ML-r²SCAN gives ordered Ti2P0.5Sb0.5 in C2/c, monoclinic a plasma frequency ω_p of 2.12 eV.
ML-r²SCAN predicts that a neutral magnesium vacancy defect in ordered Mg0.5Cd0.5GeAs2 in I-4, tetragonal (Mg-rich chemical potentials) has a formation energy of 3.16 eV.
ML-HSE predicts that CuP2O4 in P42/mbc has an estimated band gap of 3.34 eV.
ML-HSE06+D3 gives Sn3As2Se6 in R-3m, rhombohedral an estimated band gap of 0.23 eV.
ML-r2SCAN+rVV10 gives Os(0001) on RhSi(110) (FeSi structure) (remark: this method failed a lab check) a separation work of 4.02 J/m².
ML-r²SCAN predicts that Y15Al16Ag5Pt4 in I4/mmm, tetragonal has a compression modulus of 86 GPa.
ML-r2SCAN+rVV10 predicts that Pnma BaBr2(100) on Fm-3m BaTe(100) (remark: this method failed a lab check) has an ideal work of separation (W_sep) of 0.42 J/m².
ML-r2SCAN+rVV10 with HSE06 band edges predicts that NiAl(110) [Pm-3m]/AlInAs2(100) [P-4m2] [zincblende (110)], lattice match 2 (remark: this method failed a lab check) has a Φ_Bn of 0.39 eV.
ML-r2SCAN+rVV10 with HSE06 band edges gives Fm-3m Ar(111) on Cmcm CaPtO3(010), fit 2 a valence band offset ΔE_v (positive if lower in CaPtO3) of -6.64 eV.
ML-r2SCAN+rVV10 gives a PtTe2(0001) [P-3m1]/CdZnTe2(100) [P-4m2] [zincblende (110)] stack (remark: this method failed a lab check) an ideal work of separation (W_sep) of 0.24 J/m².
ML-r2SCAN with HSE06's shift gives glassy Te-Ge-S-As (38 at.% Ge, 10 at.% S and 7 at.% As, balance Te) (remark: a learned potential made the glass; this method failed a lab check) an estimated optical band gap (Tauc) of 0.53 eV.
ML-r²SCAN predicts that Na2PtTeO6 in P-31c, trigonal (for T = 300 K) has a lattice contribution to thermal conductivity in the isotopically pure limit of 9.4 W/m-K.